{"compound": "tetragonal Rb2 S4 Zn1 Zr1", "space_group": "I4̄2m, #121", "method": "ML-r2SCAN+rVV10", "effective mass of electrons [m₀]": 1.01}
{"compound": "orthorhombic Al2 P6 Sr5", "space_group": "Pbam, #55", "method": "ML-r²SCAN", "effective mass of electrons [m₀]": 0.49}
{"compound": "orthorhombic Ag1 Sc1 Se4 Zr1", "space_group": "Imma, #74", "method": "ML-r2SCAN+rVV10", "effective mass of electrons [m₀]": 0.36}
{"compound": "tetragonal Br5 K2 P1", "space_group": "I4mm, #107", "method": "ML-r2SCAN+rVV10", "effective mass of electrons [m₀]": 0.71}
{"compound": "TaClF8", "space_group": "Pcca", "method": "ML-r2SCAN+rVV10", "effective mass of electrons [m₀]": 7.7}
{"compound": "K2SrIrO5", "space_group": "Immm", "method": "ML-r²SCAN", "effective mass of electrons [m₀]": 2.39}
{"compound": "triclinic C₉H₂₀O₄S₂", "space_group": "P1̄, #2", "method": "ML-r2SCAN+rVV10", "effective mass of electrons [m₀]": 3.3}
{"compound": "Pt3TiO8", "space_group": "R-3m", "method": "ML-r²SCAN", "effective mass of electrons [m₀]": 1.33}
{"compound": "monoclinic Cr1 La1 N4", "space_group": "C2/c, #15", "method": "ML-r2SCAN+U", "effective mass of electrons [m₀]": 1.68}
{"compound": "triclinic Mg1 O5 S2", "space_group": "P1̄, #2", "method": "ML-r²SCAN", "effective mass of electrons [m₀]": 3.2}
{"compound": "orthorhombic Ca1 O16 Sb4 Sr1 Zr2", "space_group": "Imm2, #44", "method": "ML-r²SCAN", "effective mass of electrons [m₀]": 0.45}
{"compound": "orthorhombic Cs1 O5 Sc3", "space_group": "Cmcm, #63", "method": "ML-r²SCAN", "effective mass of electrons [m₀]": 1.26}
{"compound": "monoclinic Na2 O7 P2 Rb2", "space_group": "C2/m, #12", "method": "ML-r²SCAN", "effective mass of electrons [m₀]": 0.50}
{"compound": "monoclinic Nb3 O8 Se2 Sm3", "space_group": "P2₁/m, #11", "method": "ML-r2SCAN+U", "effective mass of electrons [m₀]": 2.06}
{"compound": "InCrPF6", "space_group": "P312", "method": "ML-r2SCAN+U", "effective mass of electrons [m₀]": 3.3}
{"compound": "tetragonal Hg2 K1 S4 Tl1", "space_group": "I4̄2m, #121", "method": "ML-r2SCAN+rVV10", "effective mass of electrons [m₀]": 0.171}
{"compound": "Pr3HfAs2F7", "space_group": "R3m", "method": "ML-r²SCAN", "effective mass of electrons [m₀]": 0.60}
{"compound": "CaZnPdF6", "space_group": "P-31c", "method": "ML-r²SCAN", "effective mass of electrons [m₀]": 41}
{"compound": "CeBeV2S5", "space_group": "Pm", "method": "ML-HSE06", "effective mass of electrons [m₀]": 6.6}
{"compound": "tetragonal O7 Rb2 Tl4", "space_group": "P4₂nm, #102", "method": "ML-r²SCAN", "effective mass of electrons [m₀]": 0.233}
{"compound": "triclinic C₁₄H₁₄Cl₂N₂S₄", "space_group": "P1̄, #2", "method": "ML-r2SCAN+rVV10", "effective mass of electrons [m₀]": 4.0}
{"compound": "trigonal Al1 In1 Se1 Te1", "space_group": "P3m1, #156", "method": "ML-r2SCAN+rVV10", "effective mass of electrons [m₀]": 0.29}
{"compound": "InOBr", "space_group": "Pca21", "method": "ML-r2SCAN+rVV10", "effective mass of electrons [m₀]": 0.272}
{"compound": "Mg3GeSi2O9", "space_group": "P-1", "method": "ML-r²SCAN", "effective mass of electrons [m₀]": 0.47}
{"compound": "cubic Cs3 Nb1 Se4", "space_group": "I4̄3m, #217", "method": "ML-r2SCAN+rVV10", "effective mass of electrons [m₀]": 1.31}
{"compound": "TlTe9H9O3F2", "space_group": "P213", "method": "ML-r2SCAN+rVV10", "effective mass of electrons [m₀]": 1.24}
{"compound": "triclinic (NH₄)₂Ni(H₂P₂O₇)₂·2H₂O", "space_group": "P1̄, #2", "method": "ML-r2SCAN+U", "effective mass of electrons [m₀]": 36}
{"compound": "Ba2GaSbS5", "space_group": "Pnma", "method": "ML-r2SCAN+rVV10", "effective mass of electrons [m₀]": 0.73}
{"compound": "NiTiF6", "space_group": "Fm-3m", "method": "ML-r2SCAN+U", "effective mass of electrons [m₀]": 24.3}
{"compound": "triclinic Cu2 I8 K1 Os1", "space_group": "P1̄, #2", "method": "ML-r2SCAN+rVV10", "effective mass of electrons [m₀]": 2.72}
{"compound": "monoclinic Cs2 Hg1 O6 Pd1", "space_group": "Cm, #8", "method": "ML-r2SCAN+rVV10", "effective mass of electrons [m₀]": 5.3}
{"compound": "Nd2W2O7", "space_group": "I41/a", "method": "ML-r2SCAN+U", "effective mass of electrons [m₀]": 1.81}